Surrogate-model predictions

ML-HSE06 predicts that the nearest-neighbour pair of the P-on-O substitution and the Fe_Hf substitutional defect in ferroelectric orthorhombic HfO2 has a binding energy (attraction positive) for Fe_Hf(-1) + P_O(-1) → Fe_Hf–P_O(-2) of 0.46 eV.
surrogate DFT-HSE06 predicts that carbon-site boron adjacent to carbon-site vanadium in 4H-CSi has a complex binding energy for neutral defects (> 0 is attractive) of 2.05 eV.
ML-predicted HSE06 predicts that C substituting for O directly beside the Be-on-Zr substitution in m-ZrO2 (remark: shallow levels aren't counted) has a +4/+2 level relative to the VBM of 2.54 eV.